Surrogate-model predictions

surrogate r2SCAN+rVV10 run on I-42d AgAlTe2(103) on R3m MoS2(0001) finished: work of separation per unit area = 0.21 J/m²
surrogate r2SCAN+rVV10 run on Cmcm ScGe(001)/P6/mmm TaB2(0001) interface finished: work of separation per unit area = 3.34 J/m²